Machine-learning estimates, not calculations

## RbHgF3(100) with a V3S(110) overlayer
ML-estimated r2SCAN+rVV10 results
remark: this method failed a lab check: work of separation
interfacial work of separation: 3.75 J/m2

## NbC(100) with a NiSi(011) overlayer
ML-estimated r2SCAN+rVV10 results
interfacial work of separation: 2.22 J/m2